A fitted model's guesses:

Calculations on CsNaGa2Cl8 (R-3) with ML-r2SCAN+rVV10 yield a mean electron mass of 0.57 m_e.

With ML-r²SCAN, we obtain for Cs2Pt(CN)4 (Imma) a mean electron mass of 0.82 m_e.

With ML-r²SCAN, we obtain for Fr2Ra2HBr4F9 (Pna21) a mean electron mass of 4.5 m_e.

Calculations on C6H6MnN4S2 (P21/c) with ML-r2SCAN+rVV10 yield a mean electron mass of 8.8 m_e.

With ML-r²SCAN, we obtain for CsAgPbF6 (P312) a mean electron mass of 1.04 m_e.

With ML-r2SCAN+rVV10, we obtain for Rb6Y2HfZnCl18 (P-31c) a mean electron mass of 5.5 m_e.

With ML-r2SCAN+rVV10, we obtain for Cs3AuSe2F4 (P21/m) a mean electron mass of 1.39 m_e.

Calculations on cubic Pb2MgWO6 with ML-r²SCAN yield a mean electron mass of 0.94 m_e.

Calculations on KLuZnS3 (Cmcm) with ML-r²SCAN yield a mean electron mass of 0.65 m_e.

Calculations on LiNd6O4(InO3)3F2 (C2/c) with ML-r²SCAN yield a mean electron mass of 0.57 m_e.

With ML-r²SCAN, we obtain for La2Ag2OS3 (Cm) a mean electron mass of 0.46 m_e.

With ML-r²SCAN, we obtain for La2Gd2V4I2O21 (Pbcm) a mean electron mass of 9.9 m_e.

Calculations on KBiClF3 (Pbca) with ML-r²SCAN yield a mean electron mass of 1.52 m_e.

With ML-r2SCAN+rVV10, we obtain for Li2AgSbTe4 (I-4) a mean electron mass of 0.54 m_e.

Calculations on ZnB5O7Cl3 (I-42m) with ML-r²SCAN yield a mean electron mass of 0.72 m_e.

With ML-r2SCAN+U, we obtain for In3Ni5Sn4Rh3O22 (P-1) a mean electron mass of 0.33 m_e.

With ML-r²SCAN, we obtain for B2TiS4 (P-1) a mean electron mass of 1.30 m_e.

With ML-r2SCAN+rVV10, we obtain for KAlTe2 (Fdd2) a mean electron mass of 0.60 m_e.

Calculations on Li2MgSiS4 (I-4) with ML-r2SCAN, without spin-orbit coupling, over all directions yield a mean electron mass of 0.63 m_e.

Calculations on CaMg(O2)2 (P21/c) with ML-r2SCAN+rVV10 yield a mean electron mass of 1.67 m_e.

Calculations on Y2SeS2 (P-3m1) with ML-r²SCAN yield a mean electron mass of 0.63 m_e.

Calculations on La3Ga2Se7 (P1) with ML-r2SCAN+rVV10 yield a mean electron mass of 1.29 m_e.

Calculations on Al2CrMoO6 (P-3m1) with ML-r2SCAN+U yield a mean electron mass of 3.8 m_e.

Calculations on TlMgGaBr6 (P312) with ML-r2SCAN+rVV10 yield a mean electron mass of 0.88 m_e.